Estimates for ideal, clean interfaces

ML-estimated r²SCAN+rVV10 gives NbGa3 (001) (I4/mmm) on top of TbHg (110) (Pm-3m) an interfacial work of separation of 2.53 J m-2. ML-estimated r²SCAN+rVV10 gives ScGe (001) (Cmcm) on top of LaSF (001) (P4/nmm) (remark: this method failed a lab check: work of separation) an interfacial work of separation of 0.93 J m-2. ML-estimated r²SCAN+rVV10 gives Ta5Si3 (211) (I4/mcm) on top of RbBr (100) (Fm-3m) (remark: this method failed a lab check: work of separation) an interfacial work of separation of 0.48 J m-2. ML-estimated r²SCAN+rVV10 gives Ru5Si3 (100) (Pbam) on top of BaBr2 (001) (Pnma) (remark: this method failed a lab check: work of separation) an interfacial work of separation of 0.8 J m-2.